Surrogate-model predictions

ML-predicted HSE06 predicts that a nearest-neighbor pair of W at an Al site and Fe at an Al site in wurtzite AlN (remark: shallow levels aren't counted) has an energy of the +2/+1 transition below the conduction band bottom of 3.32 eV.

ML-predicted HSE06 predicts that Cd occupying one Hf site and Al on the Hf sublattice side by side in monoclinic HfO2 (remark: shallow levels aren't counted) has a distance of the +1/0 level below the conduction band of 5.14 eV.

ML-estimated HSE06 gives the P_Si-Li_i complex in α-quartz SiO2 (remark: shallow levels aren't counted) a transition level below conduction band (0/-2) of 0.19 eV.

estimated HSE06 predicts that Hf occupying one In site directly beside substitutional S on the O site in crystalline InGaZnO4, with Ga and Zn ordered in rows (remark: shallow levels aren't counted) has a depth of the +3/+1 level below the CBM of 2.12 eV.